Learned estimates of DFT results for known or invented materials (not simulated directly):

We ran an ML model of a dielectric-dependent hybrid with spin–orbit coupling on a Ba0.5Sr0.5Zr0.5Sn0.5O3/Sr0.5Pb0.5Ti0.5Hf0.5O3 heterostructure, pseudomorphic on Ba0.5Pb0.5Zr0.5Hf0.5O3(001) (remark: this method failed a lab check) and found that its ΔEc (Sr0.5Pb0.5Ti0.5Hf0.5O3 relative to Ba0.5Sr0.5Zr0.5Sn0.5O3) is -1.8 eV.
We ran ML-RPBE on the (201) surface of hafnium selenide HfSe3 in No. 11 and found that its Ead of N using RPBE is 1.5 eV.